{"formula": "Sb₂AlTe", "sg": "Cmcm", "case": "neutral V_Al defect, Al-rich", "xc": "ML-DFT (r2SCAN)", "formation energy [eV]": 1.35}
{"formula": "Tl₂ZrSe₃O₉", "sg": "P6₃/m", "case": "neutral V_O defect, O-rich", "xc": "ML-hybrid DFT (HSE06)", "formation energy [eV]": 2.56}
{"formula": "MnCrInS₄", "sg": "Pccn", "case": "neutral V_S defect, S-rich", "xc": "ML-hybrid DFT (HSE06)", "formation energy [eV]": 2.48}
{"formula": "C₁₇H₁₅BrO₃", "sg": "P1̄", "case": "neutral V_O defect, O-rich", "xc": "ML-r²SCAN+rVV10", "formation energy [eV]": 2.52}
{"formula": "BeInPS", "sg": "R3m", "case": "neutral V_Be defect, Be-rich", "xc": "ML-DFT (r2SCAN)", "formation energy [eV]": 2.81}
{"formula": "Co4Si", "sg": "I4/m", "case": "neutral Co vacancy, Co-rich", "xc": "ML-DFT (r2SCAN)", "formation energy [eV]": 1.03}
{"formula": "Mg₆MnV₂O₉", "sg": "C2/m", "case": "neutral v_O defect, O-rich", "xc": "ML-DFT (r2SCAN)", "formation energy [eV]": 6.26}
{"formula": "Sr₂Y₂S₅", "sg": "P2₁/m", "case": "neutral V_S defect, S-rich", "xc": "ML-DFT (r2SCAN)", "formation energy [eV]": 4.57}
{"formula": "CuMnS2", "sg": "Pmna", "case": "neutral Cu vacancy, Cu-rich", "xc": "ML-DFT (r2SCAN)", "formation energy [eV]": 1.12}
{"formula": "Ca₂Pt₂Ge", "sg": "P4/mbm", "case": "neutral V_Ca defect, Ca-rich", "xc": "ML-DFT (r2SCAN)", "formation energy [eV]": 2.64}
{"formula": "CuMg", "sg": "Pm3̄m", "case": "neutral V_Cu defect, Cu-rich", "xc": "ML-DFT (r2SCAN)", "formation energy [eV]": 0.47}
{"formula": "Sc₃SiSe₂", "sg": "C2/c", "case": "neutral V_Se defect, Se-rich", "xc": "ML-DFT (r2SCAN)", "formation energy [eV]": 4.41}